Estimated by a model fitted to DFT

Task: estimate the surrogate r²SCAN+rVV10 result for P63/mmc Sr(0001) on Pm-3m FeNi3(111).
Answer: work of separation per unit area 2.35 J m-2

Q: What does surrogate r²SCAN+rVV10 give for Bi<sub>2</sub>Ir<sub>2</sub>O<sub>7</sub>(100)/WSi<sub>2</sub>(001)?
A: The work of separation per unit area is 2.83 J m-2.

Q: What does surrogate r²SCAN+rVV10 give for CuAu(110)/MgO(100) (remark: this method failed a lab check: work of separation)?
A: The work of separation per unit area is 0.8 J m-2.

Task: estimate the surrogate r²SCAN+rVV10 result for YGe<sub>3</sub>(010)/InAs(100) (remark: this method failed a lab check: work of separation).
Answer: work of separation per unit area 1.92 J m-2

Q: What does surrogate r²SCAN+rVV10 give for TaON(11-1)/RbCl(100)?
A: The work of separation per unit area is 0.47 J m-2.

Q: What does surrogate r²SCAN+rVV10 give for YAg(100)/CaAgAs(10-10) (remark: this method failed a lab check: work of separation)?
A: The work of separation per unit area is 2.53 J m-2.

Q: What does surrogate r²SCAN+rVV10 give for NbP(001)/ZrTe(11-20)?
A: The work of separation per unit area is 2.86 J m-2.

Q: What does surrogate r²SCAN+rVV10 give for Pm-3m ScPt3(110) on Fm-3m Pd(100)?
A: The work of separation per unit area is 3.87 J m-2.

Task: estimate the surrogate r²SCAN+rVV10 result for Pm-3m AuZn(110) on Pm-3m FeNi3(110).
Answer: work of separation per unit area 3.32 J m-2

Q: What does surrogate r²SCAN+rVV10 give for LaOBr(001)/hexagonal MoS<sub>2</sub>(0001)?
A: The work of separation per unit area is 0.23 J m-2.

Task: estimate the surrogate r²SCAN+rVV10 result for SiSe<sub>2</sub>(010)/MgRh<sub>2</sub>O<sub>4</sub>(100).
Answer: work of separation per unit area 1.84 J m-2

Task: estimate the surrogate r²SCAN+rVV10 result for PrH<sub>2</sub>(111)/Bi<sub>2</sub>Te<sub>2</sub>Se(0001) (remark: this method failed a lab check: work of separation).
Answer: work of separation per unit area 0.66 J m-2

Q: What does surrogate r²SCAN+rVV10 give for Cmcm FeAl6(111) on Pm-3n Mo3Ge(100)?
A: The work of separation per unit area is 3.71 J m-2.

Q: What does surrogate r²SCAN+rVV10 give for Hf<sub>3</sub>AlN(001)/SrHfO<sub>3</sub>(001) (remark: this method failed a lab check: work of separation)?
A: The work of separation per unit area is 2.14 J m-2.

Q: What does surrogate r²SCAN+rVV10 give for Pm-3m ZrRh3(110) on I-42d MgGeP2(110) (remark: this method failed a lab check: work of separation)?
A: The work of separation per unit area is 3.68 J m-2.

Task: estimate the surrogate r²SCAN+rVV10 result for I-43d Th3Sb4(110) on I4/mmm Ca4As2O(001).
Answer: work of separation per unit area 0.89 J m-2

Task: estimate the surrogate r²SCAN+rVV10 result for Ru(0001)/Ta<sub>2</sub>Si(112).
Answer: work of separation per unit area 5.16 J m-2

Task: estimate the surrogate r²SCAN+rVV10 result for P63/m Nb3Se4(10-10) on Fm-3m NaH(100) (remark: this method failed a lab check: work of separation).
Answer: work of separation per unit area 1 J m-2

Q: What does surrogate r²SCAN+rVV10 give for Pt<sub>3</sub>Ge(112)/ScSe(100)?
A: The work of separation per unit area is 2.43 J m-2.

Q: What does surrogate r²SCAN+rVV10 give for ScPd<sub>3</sub>(110)/ZrRh<sub>3</sub>(110)?
A: The work of separation per unit area is 4.89 J m-2.

Q: What does surrogate r²SCAN+rVV10 give for Ir(001) in contact with rock salt-type HfN(001) (remark: this method has passed no lab check, and failed one on pairs that react)?
A: The interface separation energy is 4.56 J m-2.

Task: estimate the surrogate r²SCAN+rVV10 result for Sr(001) in contact with FeB-type TiB(101) (remark: this method has passed no lab check, and failed one on pairs that react).
Answer: interface separation energy 1.87 J m-2

Q: What does surrogate r²SCAN+rVV10 give for Pt<sub>3</sub>Sn(111) in contact with Nb-terminated aluminium diboride-type NbB<sub>2</sub>(0001) (remark: this method has passed no lab check, and failed one on pairs that react)?
A: The interface separation energy is 4.93 J m-2.

Task: estimate the surrogate r²SCAN+rVV10 result for P21212 Pd7Se4(110) on P63/mmc Ta2GaC(0001).
Answer: work of separation per unit area 4.09 J m-2

Q: What does surrogate r²SCAN+rVV10 give for MgAl<sub>2</sub>O<sub>4</sub>(111)/NaBiO<sub>3</sub>(0001)?
A: The work of separation per unit area is 2.31 J m-2.

Q: What does surrogate r²SCAN+rVV10 give for CuAu(101) in contact with orthorhombic perovskite-type LaScO<sub>3</sub>(010) (remark: this method failed a lab check: a work of adhesion's change between two substrates)?
A: The interface separation energy is 1.17 J m-2.

Q: What does surrogate r²SCAN+rVV10 give for P63/mmc Sr(10-11) on P63/mmc Cd(0001)?
A: The work of separation per unit area is 1.22 J m-2.

Task: estimate the surrogate r²SCAN+rVV10 result for Pmmn Cu3Al(001) on Cmcm VB(111).
Answer: work of separation per unit area 3.72 J m-2

Q: What does surrogate r²SCAN+rVV10 give for HfH<sub>2</sub>(112)/Na<sub>3</sub>OCl(100) (remark: this method failed a lab check: work of separation)?
A: The work of separation per unit area is 1.98 J m-2.

Task: estimate the surrogate r²SCAN+rVV10 result for WN(10-10)/IrGe<sub>4</sub>(10-11).
Answer: work of separation per unit area 0.84 J m-2

Q: What does surrogate r²SCAN+rVV10 give for ZrN(100)/Y<sub>2</sub>C<sub>3</sub>(100)?
A: The work of separation per unit area is 1.65 J m-2.

Task: estimate the surrogate r²SCAN+rVV10 result for Ni(100)/Y<sub>2</sub>Si<sub>2</sub>O<sub>7</sub>(010) (remark: this method failed a lab check: work of separation).
Answer: work of separation per unit area 0.92 J m-2